Estimated by a model fitted to DFT

ML-predicted r2SCAN+rVV10 predicts that the Mg (10-10)/TbHg (100) interface has an ideal work of separation (W_sep) of 1.7 J/m2.
ML-predicted r2SCAN+rVV10 predicts that the GaS (0001)/Ag2SeO4 (001) interface has an ideal work of separation (W_sep) of 0.4 J/m2.
ML-predicted r2SCAN+rVV10 gives Pb(001) on MgWO4(010) (wolframite structure) (remark: this method failed a lab check: a work of adhesion's change between two substrates) a separation work of 0.3 J/m2.
ML-predicted r2SCAN+rVV10 predicts that the ZrGe (001)/SrMg (110) interface has an ideal work of separation (W_sep) of 1.6 J/m2.
ML-predicted r2SCAN+rVV10 predicts that P6/mmm TiB2(10-11) on Fm-3m Al(100) has an ideal work of separation (W_sep) of 2.9 J/m2.
ML-predicted r2SCAN+rVV10 predicts that the Mo2B (101)/HoTl (110) interface has an ideal work of separation (W_sep) of 3.3 J/m2.
ML-predicted r2SCAN+rVV10 predicts that Pnma YCuS2(001) on F-43m GaAs(111)B has an ideal work of separation (W_sep) of 0.7 J/m2.
ML-predicted r2SCAN+rVV10 predicts that the Ge (111)/Na2O (111) interface has an ideal work of separation (W_sep) of 0.6 J/m2.
ML-predicted r2SCAN+rVV10 predicts that the Mo3Si (100)/Rb2SnCl6 (110) interface (remark: this method failed a lab check: work of separation) has an ideal work of separation (W_sep) of 1.2 J/m2.
ML-predicted r2SCAN+rVV10 gives Cmcm ZrSi2(001) on I4/mmm Gd2BiO2(101) an ideal work of separation (W_sep) of 1.4 J/m2.
ML-predicted r2SCAN+rVV10 gives the TaN (11-20) (P-6m2)/CdCl2 (0001) interface (remark: this method failed a lab check: work of separation) an ideal work of separation (W_sep) of 0.9 J/m2.
ML-predicted r2SCAN+rVV10 predicts that Pt (001) on a LaAlO3 (10−14) (rhombohedral perovskite type) substrate (remark: this method failed a lab check: a work of adhesion's change between two substrates) has a separation work of 1.6 J/m2.